Estimated by a model fitted to DFT

zinc-blende ZnS, Zr_Zn–V_Zn complex [-1]
functional: estimated HSE06
rate-limiting migration barrier: 1.63 eV

SiC, Sn_C with a neighbouring V_C [0], 3C
functional: ML-predicted r2SCAN
rate-limiting migration barrier: 6.33 eV

Ga2O3 [C2/m], Cr migration by the interstitial mechanism, β-phase, charge +4
functional: surrogate r2SCAN
diffusion barrier: 1.16 eV

InP [F-43m], W migration by the interstitial mechanism, zinc-blende, charge 0
functional: ML-estimated r2SCAN
kinetic barrier to long-range diffusion: 1.23 eV

Si3N4 [P63/m], interstitial Fe diffusion, β-phase, charge +2
functional: estimated HSE06
kinetic barrier to long-range diffusion: 0.4 eV

Al2O3, C interstitial in the +4 charge state, θ-phase
functional: ML-estimated r2SCAN
energy barrier for diffusion (excluding formation): 1.77 eV

GeO2, -1 state of mobile interstitial P, rutile
functional: ML-predicted r2SCAN
long-range migration barrier: 1.6 eV

AlN [P63mc], chlorine hopping via vacancies, wurtzite, on N's site, paired with a vacancy of N, charge -1
functional: surrogate HSE06
long-range migration barrier: 5.04 eV

HfO2, P_O–V_O pair carrying total charge +3, monoclinic
functional: surrogate r2SCAN
hopping barrier for long-range diffusion: 2.44 eV

germanium, Sr_Ge + V_Ge complex in charge state +2
functional: surrogate HSE06
migration barrier: 2.23 eV

YF3 [Pnma], interstitial Sb atoms carrying total charge -1, orthorhombic
functional: surrogate HSE06
kinetic barrier to long-range diffusion: 0.67 eV

C [Fd-3m], Ba(C) diffusing via V(C) in the -2 charge state, diamond-cubic
functional: ML-r2SCAN
energy barrier for diffusion (excluding formation): 9.13 eV